Surrogate-model predictions

## RhSi(100) (P213)/PtO2(010) (Pnnm) junction
ML-predicted r2SCAN+rVV10 results
remark: this method failed a lab check: work of separation
work of separation: 2.89 J/m²

## Cmcm LaRh(010) on Pm-3m MgAg(111)
ML-predicted r2SCAN+rVV10 results
work of separation: 1.74 J/m²

## R-3m MoB2(10-11) on Fm-3m Ag(111)
ML-predicted r2SCAN+rVV10 results
work of separation: 2.46 J/m²

## Al2O3(01−12) (corundum type) covered by Li(110)
ML-predicted r2SCAN+rVV10 results
remark: this method failed a lab check: a work of adhesion's change between two substrates
work of separation: 1.22 J/m²

## P63/mmc Nb4AlC3(0001) on R-3m AgScO2(11-20)
ML-predicted r2SCAN+rVV10 results
remark: this method failed a lab check: work of separation
work of separation: 2.82 J/m²

## Ga(100) (Cmce)/CdSe(0001)A (P63mc) junction
ML-predicted r2SCAN+rVV10 results
remark: this method failed a lab check: work of separation
work of separation: 0.81 J/m²

## Cr(110) on KBr(001) (rock salt structure)
ML-predicted r2SCAN+rVV10 results
remark: this method failed a lab check: a work of adhesion's change between two substrates
work of separation: 0.33 J/m²

## TaN(10-10) (P-6m2)/Y2GeO5(10-1) (C2/c) junction
ML-predicted r2SCAN+rVV10 results
remark: this method failed a lab check: work of separation
work of separation: 1.06 J/m²

## Pnma MoO3(100) on Fm-3m SrTe(100)
ML-predicted r2SCAN+rVV10 results
work of separation: 0.55 J/m²

## HoRh(110) (Pm-3m)/Ta3B2(111) (P4/mbm) junction
ML-predicted r2SCAN+rVV10 results
work of separation: 3.71 J/m²

## Rh2P(111) (Fm-3m)/Sb2Te(0001) (P-3m1) junction
ML-predicted r2SCAN+rVV10 results
work of separation: 1.33 J/m²

## Tl(0001) on TiAl-ended Ti3AlN(111) (antiperovskite structure)
ML-predicted r2SCAN+rVV10 results
remark: this method has passed no lab check, and failed one on pairs that react
work of separation: 1.85 J/m²